Machine-learning estimates, not calculations

With ML-HSE06 hybrid DFT, we obtain for Cl on C's site next to interstitial Cl in 4H-SiC (P63mc) a binding energy (positive if they attract) (between neutral defects) of 2.6 eV.
With ML-HSE06 hybrid DFT, we obtain for the Lu-P pair (Lu(Al)–P(Al)) in w-AlN a binding energy (positive if they attract) (Lu_Al(0) + P_Al(+2) → Lu_Al–P_Al(+2)) of 0.22 eV.
With estimated HSE06 hybrid DFT, we obtain for Cd on Zn's site next to Nb on In's site in InGaZnO4 (P2/m) (an ordered alloy) a binding energy (positive if they attract) (Cd_Zn(0) + Nb_In(+2) → Cd_Zn–Nb_In(+2)) of 0.14 eV.
With ML-predicted HSE06 hybrid DFT, we obtain for Be on Hf's site next to C on Hf's site in HfZrO4 (Pc) (an ordered alloy) (remark: shallow levels aren't counted) a transition level above valence band (0/-2) of 1.61 eV.
With ML-estimated HSE06 hybrid DFT, we obtain for the O-O pair (O(Si)–O(i)) in Si-I a binding energy (positive if they attract) (O_Si(0) + O_i(0) → O_Si–O_i(0)) of 1.31 eV.
With ML-HSE06 hybrid DFT, we obtain for the Mg-Mo pair (Mg(Ga)–Mo(Ga)) in monoclinic Ga2O3 (remark: shallow levels aren't counted) a transition level above valence band (+2/+1) of 1.73 eV.
With ML-estimated HSE06 hybrid DFT, we obtain for the Ca-F pair (Ca(Si)–F(i)) in α-quartz SiO2 (remark: shallow levels aren't counted) a transition level above valence band (-2/-3) of 4.45 eV.
With ML-predicted HSE06 hybrid DFT, we obtain for the F-Mn pair (F(O)–Mn(Al)) in rhombohedral LaAlO3 a binding energy (positive if they attract) (F_O(+1) + Mn_Al(+2) → F_O–Mn_Al(+3)) of -0.19 eV.
With ML-estimated r2SCAN meta-GGA, we obtain for migration of the Be interstitial in BN (F-43m, no. 216) (zinc-blende, q = +2) a migration barrier of 1.46 eV.
With ML-estimated HSE06 hybrid DFT, we obtain for the Hf-H pair (Hf(Ti)–H(i)) in rutile TiO2 (P4_2/mnm, no. 136) a binding energy (positive if they attract) (Hf_Ti(0) + H_i(+1) → Hf_Ti–H_i(+1)) of -0.07 eV.
With ML-estimated HSE06 hybrid DFT, we obtain for the C-vacancy pair (C(In)–V(O)) in cubic In2O3 (remark: shallow levels aren't counted) a transition level above valence band (+3/+1) of 2.37 eV.
Calculations on migration of the O interstitial in gallium nitride (GaN) (P6_3mc, no. 186) (wurtzite, q = -2) with surrogate HSE06 hybrid DFT yield a migration barrier of 1.68 eV.
Calculations on I migration by the vacancy mechanism in Y2O3 (Ia-3) (bixbyite, on O's site, paired with a vacancy of O, charge -1) with ML-estimated HSE06 hybrid DFT yield a migration barrier of 2.93 eV.
Calculations on the Si-Y pair (Si(O)–Y(Hf)) in monoclinic HfO2 (P2_1/c, no. 14) with ML-predicted HSE06 hybrid DFT yield a binding energy (positive if they attract) (Si_O(+4) + Y_Hf(-1) → Si_O–Y_Hf(+3)) of 1.31 eV.
Calculations on the C-Lu pair (C(O)–Lu(Si)) in Si2N2O (Cmc2_1, no. 36) with ML-predicted HSE06 hybrid DFT yield a binding energy (positive if they attract) (C_O(+1) + Lu_Si(+1) → C_O–Lu_Si(+2)) of 2.38 eV.
Calculations on interstitial H next to interstitial K in zinc-blende ZnS (F-43m) with surrogate HSE06 hybrid DFT yield a binding energy (positive if they attract) (between neutral defects) of 2.64 eV.
With estimated HSE06 hybrid DFT, we obtain for the Mo-Zn pair (Mo(Al)–Zn(Al)) in alpha-Al2O3 a binding energy (positive if they attract) (Mo_Al(+1) + Zn_Al(-1) → Mo_Al–Zn_Al(0)) of 0.57 eV.
Calculations on migration of the La interstitial in aluminum arsenide (AlAs) (F-43m, no. 216) (zinc-blende, q = +3) with ML-estimated HSE06 hybrid DFT yield a migration barrier of 1.6 eV.
With surrogate HSE06 hybrid DFT, we obtain for the Al-P pair (Al(Si)–P(Ge)) in zinc blende Si0.5Ge0.5 (F-43m, no. 216) (ordered alloy structure) a binding energy (positive if they attract) (Fermi level at the conduction band's bottom) of 0.73 eV.
With ML-estimated HSE06 hybrid DFT, we obtain for V(Te)-mediated C(Te) diffusion in zinc telluride (ZnTe) (F-43m, no. 216) (zinc-blende, q = 0) a migration barrier of 1.95 eV.
With ML-r2SCAN meta-GGA, we obtain for migration of the Ta interstitial in yttrium fluoride (YF3) (Pnma, no. 62) (orthorhombic, q = +2) a migration barrier of 1.79 eV.
Calculations on the Cl-Li pair (Cl(O)–Li(i)) in cuprite (Cu2O) with surrogate HSE06 hybrid DFT (remark: shallow levels aren't counted) yield a transition level above valence band (+2/0) of 0.72 eV.
With ML-predicted HSE06 hybrid DFT, we obtain for the C-Na pair (C(O)–Na(Mg)) in periclase (MgO) a binding energy (positive if they attract) (between neutral defects) of 2.76 eV.
With estimated HSE06 hybrid DFT, we obtain for the P-Sr pair (P(Zn)–Sr(Zn)) in wurtzite ZnO a binding energy (positive if they attract) (P_Zn(+3) + Sr_Zn(0) → P_Zn–Sr_Zn(+3)) of 0.27 eV.
With estimated HSE06 hybrid DFT, we obtain for the Ga-vacancy pair (Ga(Zr)–V(Zr)) in monoclinic ZrO2 a binding energy (positive if they attract) (Ga_Zr(-1) + v_Zr(-4) → Ga_Zr–v_Zr(-5)) of -0.16 eV.
Calculations on the F-Fe pair (F(S)–Fe(Mo)) in 2H-MoS2 with estimated HSE06 hybrid DFT (remark: shallow levels aren't counted) yield a transition level above valence band (+1/0) of 0.55 eV.
Calculations on B on Si's site next to La on Si's site in HfSiO4 (I41/amd) with estimated HSE06 hybrid DFT yield a binding energy (positive if they attract) (B_Si(+1) + La_Si(+1) → B_Si–La_Si(+2)) of 1.55 eV.
Calculations on the H-Ni pair (H(i)–Ni(i)) in zinc blende GaAs with ML-predicted HSE06 hybrid DFT yield a binding energy (positive if they attract) (H_i(+1) + Ni_i(0) → H_i–Ni_i(+1)) of 0.39 eV.
Calculations on the Be-Co pair (Be(i)–Co(i)) in cubic CeO2 with ML-predicted HSE06 hybrid DFT (remark: shallow levels aren't counted) yield a transition level above valence band (0/-1) of 3.42 eV.
Calculations on migration of the As interstitial in C (Fd-3m, no. 227) (diamond-cubic, q = -1) with ML-r2SCAN meta-GGA yield a migration barrier of 4.15 eV.
Calculations on the Ca-La pair (Ca(Ga)–La(Ga)) in CuAu-type In0.5Ga0.5As (ordered alloy structure) with ML-HSE06 hybrid DFT yield a binding energy (positive if they attract) (Ca_Ga(-1) + La_Ga(0) → Ca_Ga–La_Ga(-1)) of -0.1 eV.
Calculations on the P-S pair (P(Ge)–S(Ge)) in diamond-cubic Ge with ML-estimated HSE06 hybrid DFT yield a binding energy (positive if they attract) (P_Ge(+1) + S_Ge(0) + 2 e⁻ → P_Ge–S_Ge(-1)) of 0.94 eV.